Machine-learning estimates (not simulated directly):

With ML-r2SCAN+rVV10 with HSE06 band edges, we obtain for HoMg(111) on a hexagonal MoTe2(0001) substrate (remark: this method failed a lab check; 4f levels left out) an electron barrier of 0.35 eV. With ML-r2SCAN+rVV10 with HSE06 band edges, we obtain for TiSb2(112) on a SrZnF4(001) substrate (remark: this method failed a lab check) an electron barrier of 1.58 eV. With ML-r2SCAN+rVV10 with HSE06 band edges, we obtain for IrO2(110) on a Na2PtO2(001) substrate (remark: this method failed a lab check) an electron barrier of 2.33 eV. Calculations on NbRh3(110) on a rhombohedral GeTe(11-20) substrate with ML-r2SCAN+rVV10 with HSE06 band edges (remark: this method failed a lab check) yield an electron barrier of 0.62 eV.